Surrogate-model predictions for real and hypothetical materials:

Sr2Ir2Ga (C2/m) was studied in ML-r2SCAN meta-GGA, where its elastic constant (C33) equals 113 GPa.
Within ML-r2SCAN+rVV10, BeZrSe3 (P21/m) is found to have an elastic constant (C33) of 71 GPa.
Within ML-r2SCAN meta-GGA, RbHo2Li3Se5 (Cmcm) is found to have an elastic constant (C33) of 76 GPa.
Within ML-r2SCAN+U, AlMo3O8 (P-1) is found to have an elastic constant (C33) of 354 GPa.
ScPdAl3 (I4mm) was studied in ML-r2SCAN meta-GGA, where its elastic constant (C33) equals 151 GPa.
K3La2BiS6 (C2/m) was studied in ML-r2SCAN+rVV10, where its elastic constant (C33) equals 63 GPa.
Ba5NiO2 (P-3m1) was studied in ML-r2SCAN meta-GGA, where its elastic constant (C33) equals 30 GPa.
Within ML-r2SCAN meta-GGA, BaAg3In2 (P6/mmm) is found to have an elastic constant (C33) of 98 GPa.
Within ML-r2SCAN meta-GGA, Gd3Ni5Sn3WAu3 (P-6m2) is found to have an elastic constant (C33) of 177 GPa.
PS2 (C2) was studied in ML-r2SCAN+rVV10 and r2SCAN, where its elastic constant (C33) equals 18 GPa.
La2IrPtIn4 (Amm2) was studied in ML-r2SCAN meta-GGA, where its elastic constant (C33) equals 123 GPa.
BaScZnBi2 (Cc) was studied in ML-r2SCAN+rVV10, where its elastic constant (C33) equals 66 GPa.
Ti5Si3Sn2Se12S8 (C2/m) was studied in ML-r2SCAN+rVV10, where its elastic constant (C33) equals 42 GPa.
Within ML-r2SCAN meta-GGA, CaCo2Ge2 (I4/mmm) is found to have an elastic constant (C33) of 154 GPa.
Within ML-r2SCAN meta-GGA, Mg3Zr3Ta2N8 (P3m1) is found to have an elastic constant (C33) of 436 GPa.
Within ML-r2SCAN meta-GGA, TbCoSi (P4/nmm) is found to have an elastic constant (C33) of 112 GPa.
Within ML-r2SCAN meta-GGA, Pb7Au4O (C2/m) is found to have an elastic constant (C33) of 65 GPa.
Within ML-r2SCAN meta-GGA, Ba4Zn6Re2Rh (P2/c) is found to have an elastic constant (C33) of 70 GPa.
Within ML-r2SCAN+rVV10, Zn3CdSb3As4Se (P3m1) is found to have an elastic constant (C33) of 92 GPa.
Within ML-r2SCAN+rVV10, Ba4Te3Se4 (C2/m) is found to have an elastic constant (C33) of 57 GPa.
Sc6Rh5 (Immm) was studied in ML-r2SCAN meta-GGA, where its elastic constant (C33) equals 183 GPa.
Within ML-r2SCAN meta-GGA, Li6Ce2Co11B6C2 (Pbam) is found to have an elastic constant (C33) of 255 GPa.
Within ML-r2SCAN meta-GGA, Sr2Pt4Ge3Mg (P21/m) is found to have an elastic constant (C33) of 139 GPa.
Within ML-r2SCAN+U, CaNbF5 (P21/c) is found to have an elastic constant (C33) of 87 GPa.